Surrogate-model predictions

At the ML-predicted r²SCAN+rVV10 level, N-terminated Ti3AlN(001) (antiperovskite structure) covered by Sb(0001) (remark: this method has passed no lab check, and failed one on pairs that react) shows a work of separation of 1.87 J/m².

At the ML-predicted r²SCAN+rVV10 level, α-Ga(111) covered by hcp Lu(0001) shows a work of separation of 2.93 J/m².

According to ML-predicted r²SCAN+rVV10, tetragonal Mo3B2(110) covered by tetragonal Hf2Si(101) has a work of separation of 5.08 J/m².

According to ML-predicted r²SCAN+rVV10, P6/mmm AlB2(0001) on R-3 CaPdF6(01-12) (remark: this method failed a lab check: work of separation) has a work of separation of 5.65 J/m².

At the ML-predicted r²SCAN+rVV10 level, P63/mmc NbSe2(0001) on Fm-3m Tl2PtCl6(111) (remark: this method failed a lab check: work of separation) shows a work of separation of 0.32 J/m².

According to ML-predicted r²SCAN+rVV10, tetragonal Sr4As2O(001) covered by SiO2(001) (P4_12_12) has a work of separation of 2.95 J/m².

According to ML-predicted r²SCAN+rVV10, fcc Al(110) covered by antifluorite Rh2P(110) has a work of separation of 3.32 J/m².

At the ML-predicted r²SCAN+rVV10 level, orthorhombic MgGeN2(010) covered by TiSi2(010) (Cmcm) (remark: this method failed a lab check: work of separation) shows a work of separation of 2.11 J/m².

At the ML-predicted r²SCAN+rVV10 level, cubic LaSb(100) covered by orthorhombic HfSi(001) shows a work of separation of 1.35 J/m².

At the ML-predicted r²SCAN+rVV10 level, Pm-3n Mo3Ga(111) on P6/mmm ThNi2(0001) shows a work of separation of 5.16 J/m².

At the ML-predicted r²SCAN+rVV10 level, R-3m PdCoO2(01-15) on Cmcm ZrGe2(010) shows a work of separation of 3.5 J/m².

According to ML-predicted r²SCAN+rVV10, tetragonal GeO2(101) covered by cubic ScAl3(110) (remark: this method failed a lab check: work of separation) has a work of separation of 3.19 J/m².

At the ML-predicted r²SCAN+rVV10 level, α-V3S(100) covered by cubic Laves phase PrPt2(110) shows a work of separation of 3.42 J/m².

At the ML-predicted r²SCAN+rVV10 level, R-3c Cr2O3(0001) on Pnma SrCO3(001) shows a work of separation of 1.05 J/m².

At the ML-predicted r²SCAN+rVV10 level, MoO2(−101) (tugarinovite structure) covered by Be(0001) (remark: this method has passed no lab check, and failed one on pairs that react) shows a work of separation of 2.79 J/m².

According to ML-predicted r²SCAN+rVV10, trigonal TiSe2(0001) covered by L21 Co2FeAl(111) has a work of separation of 1.61 J/m².

According to ML-predicted r²SCAN+rVV10, C-terminated W2C(110) (ζ-Fe2N structure) covered by Ga(010) (remark: this method has passed no lab check, and failed one on pairs that react) has a work of separation of 2.24 J/m².

According to ML-predicted r²SCAN+rVV10, hexagonal NiSb(0001) covered by tetragonal Ti5Si4(100) has a work of separation of 3.88 J/m².

According to ML-predicted r²SCAN+rVV10, monoclinic Bi2O3(10-1) covered by bcc Mo(110) (remark: this method failed a lab check: work of separation) has a work of separation of 1.24 J/m².

According to ML-predicted r²SCAN+rVV10, cubic BaF2(111) covered by hexagonal Ti5Si3(0001) (remark: this method failed a lab check: work of separation) has a work of separation of 1.42 J/m².

According to ML-predicted r²SCAN+rVV10, NiSi2(110) (fluorite structure) covered by Co(0001) (remark: this method has passed no lab check, and failed one on pairs that react) has a work of separation of 4.07 J/m².

At the ML-predicted r²SCAN+rVV10 level, cubic CdSe(100) covered by rock-salt InTe(100) (remark: this method failed a lab check: work of separation) shows a work of separation of 0.57 J/m².

According to ML-predicted r²SCAN+rVV10, cubic NaF(100) covered by trigonal IrGe4(10-11) (remark: this method failed a lab check: work of separation) has a work of separation of 0.34 J/m².

At the ML-predicted r²SCAN+rVV10 level, cubic LaMg2(100) covered by orthorhombic Ti3B4(001) shows a work of separation of 2.1 J/m².